Machine-learning estimates, not calculations

Formula, Space group, System, Functional, "Binding energy of the complex (EF at the VBM, positive means attraction) [eV]"
4H-SiC, P6₃mc, substitutional F on the C site neighboring an interstitial K atom (F(C)–Kᵢ), surrogate HSE06, -1.08